Surrogate-model predictions

With estimated HSE06, we obtain for the P_O-O_i complex in polar orthorhombic HfO2 (Pca21) (remark: shallow levels aren't counted) a transition level above valence band (+1/-1) of 3.09 eV.

Calculations on the N_i-Na_i complex in diamond (C) with estimated HSE06 (remark: shallow levels aren't counted) yield a transition level above valence band (+2/+1) of 0 eV.

Calculations on a vacancy on the Ga sublattice directly beside the Li interstitial in alpha-GaN with ML-predicted HSE06 (remark: shallow levels aren't counted) yield a transition level above valence band (+1/0) of 0.67 eV.

Calculations on substitutional C on the Al site in the first coordination shell of the Cl_N substitutional defect in w-AlN with ML-estimated HSE06 (remark: shallow levels aren't counted) yield a ε(+2/+1) above the valence band maximum of 2.57 eV.

Calculations on the Ba-on-La substitution paired with substitutional Ba on the Al site at nearest-neighbour distance in rhombohedral LaAlO3 with ML-estimated HSE06 (remark: shallow levels aren't counted) yield a transition level above valence band (0/-1) of 1.24 eV.

Calculations on Hf on Si's site next to In on Si's site in zircon (ZrSiO4) with ML-HSE06 (remark: shallow levels aren't counted) yield a ε(0/-1) above the valence band maximum of 0.78 eV.

Calculations on a P atom occupying a Ga site paired with Ta substituting for Ga in zinc-blende GaAs (F-43m) with estimated HSE06 (remark: shallow levels aren't counted) yield a transition level above valence band (+1/0) of 0.96 eV.

Calculations on a C_La substitution paired with Si at a La site in hexagonal La2O3 with ML-HSE06 (remark: shallow levels aren't counted) yield a thermodynamic charge transition level (+2/0) from the valence band of 3.9 eV.

With ML-HSE06, we obtain for Li on Mg's site next to interstitial Be in rock-salt MgO (remark: shallow levels aren't counted) a location of ε(+1/-1) above the valence band edge of 6.05 eV.

Calculations on an extra, interstitial C atom paired with a Cu interstitial in monoclinic ZrO2 (P21/c) with ML-HSE06 (remark: shallow levels aren't counted) yield a transition level above valence band (+1/-1) of 3.28 eV.

Calculations on a complex of Ga in place of one Si atom and substitutional Na on the Si sublattice in low quartz (SiO2) with ML-HSE06 (remark: shallow levels aren't counted) yield a transition level above valence band (0/-1) of 2.21 eV.

Calculations on the nearest-neighbour configuration of an empty N lattice site and Ba substituting for Si in beta-Si3N4 (P63/m) with estimated HSE06 (remark: shallow levels aren't counted) yield a +1/-1 charge-state transition energy above the VBM of 1.78 eV.

Calculations on a single Al atom replacing Si directly beside Br on the C sublattice in 4H-SiC with ML-predicted HSE06 (remark: shallow levels aren't counted) yield a position of the +2/+1 level above the VBM of 2.25 eV.

With estimated HSE06, we obtain for Mo substituting for Al paired with a Sn_Al substitution in α-Al2O3 (R-3c) (remark: shallow levels aren't counted) a transition level above valence band (+3/+2) of 2.18 eV.

Calculations on a single Sr atom replacing Zn immediately neighbouring a single Ni interstitial in zinc-blende ZnS with ML-estimated HSE06 (remark: shallow levels aren't counted) yield a thermodynamic charge transition level (+2/+1) from the valence band of 0.73 eV.

Calculations on the F_O substitutional defect and Y occupying one Hf site side by side in HfSiO4 (I41/amd) with ML-HSE06 (remark: shallow levels aren't counted) yield a 0/-2 ionization level above the VBM of 5.91 eV.

With ML-predicted HSE06, we obtain for the Ca_Ga substitutional defect and the Mg_Ga substitutional defect on neighbouring sites in monoclinic Ga2O3 (remark: shallow levels aren't counted) a position of the -1/-2 level above the VBM of 1.47 eV.